Machine-learning estimates, not calculations

| compound | method | remark | ideal work of separation [J/m^2] |
|---|---|---|---|
| hexagonal Sr(10$\bar{1}$1) with a D0a Cu$_{3}$Al(001) overlayer | ML-r2SCAN+rVV10 | - | 1.88 |
| orthorhombic ZnGeN$_{2}$(010) with a tetragonal AgAuF$_{4}$(100) overlayer | ML-r2SCAN+rVV10 | - | 1.31 |
| α-CaF$_{2}$(111) with a NaCl-type InTe(111) overlayer | ML-r2SCAN+rVV10 | this method failed a lab check: work of separation | 0.25 |
| orthorhombic ZrGe$_{2}$(010) with an orthorhombic PtGe(001) overlayer | ML-r2SCAN+rVV10 | - | 2.45 |
| tetragonal CuAl$_{2}$(110) with a CsCl-type VTc(110) overlayer | ML-r2SCAN+rVV10 | - | 3.84 |
| bct In(001) with a C11b TaNi$_{2}$(001) overlayer | ML-r2SCAN+rVV10 | - | 2.73 |
| cubic YP(100) with an orthorhombic TiGe$_{2}$(111) overlayer | ML-r2SCAN+rVV10 | - | 0.95 |
| Y-terminated YB$_{2}$(11$\bar{2}$1) (aluminium diboride type) with a Nb(110) overlayer | ML-r2SCAN+rVV10 | this method has passed no lab check, and failed one on pairs that react | 2.2 |